Machine-learning estimates, not calculations

bixbyite In2O3, P on In's site next to Ti on In's site
functional: ML-estimated HSE06
remark: shallow levels aren't counted
CBM-referenced depth of ε(+3/+1): 0.3 eV

HfO2 in Pca21, interstitial palladium diffusion, polar orthorhombic, charge 0
functional: estimated r2SCAN
migration barrier: 1.2 eV

θ-Al2O3, nearest-neighbour configuration of the In_Al substitutional defect and the Nb-on-Al substitution
functional: ML-HSE06
binding energy for In_Al(0) + Nb_Al(+1) → In_Al–Nb_Al(+1): 0.06 eV

α-quartz SiO2, F on O's site next to S on O's site
functional: ML-HSE06
complex binding energy, F_O(+1) + S_O(+1) → F_O–S_O(+2): -0.47 eV

monoclinic ZrO2, nearest-neighbour pair of a single Hf atom replacing Zr and the In-on-Zr substitution
functional: surrogate HSE06
energy gain upon Hf_Zr(0) + In_Zr(+1) → Hf_Zr–In_Zr(+1): -0.02 eV

4H-SiC, Si on C's site next to interstitial Cu
functional: ML-HSE06
neutral-state association energy: 0.53 eV

zinc-blende ZnTe, 1NN complex of the As_Zn substitutional defect with substitutional N on the Te site
functional: ML-HSE06
binding energy of the neutral pair: 1.94 eV

fluorite CaF2, As on Ca's site next to I on F's site
functional: ML-estimated HSE06
binding energy (positive if they attract) (As_Ca(-3) + I_F(-1) → As_Ca–I_F(-4)): 1.39 eV

AlN, Lu_int^+3, wurtzite
functional: surrogate HSE06
kinetic barrier to long-range diffusion: 1.79 eV

zinc-blende SiGe, 1NN complex of B occupying one Si site with a single F atom replacing Si, an ordered alloy
functional: ML-predicted HSE06
binding energy (positive if they attract) (B_Si(-1) + F_Si(0) → B_Si–F_Si(-1)): 0.21 eV

bulk 2H-WSe2, nearest-neighbor pair of a missing selenium atom and substitutional titanium on the tungsten sublattice
functional: ML-estimated HSE06
binding energy at E_F = the valence band's top: 0.38 eV

wurtzite GaN, single Hf atom replacing Ga immediately neighbouring one Fe atom in an interstitial position
functional: ML-HSE06
binding energy (positive if they attract) (Fermi level at mid-gap): -0.37 eV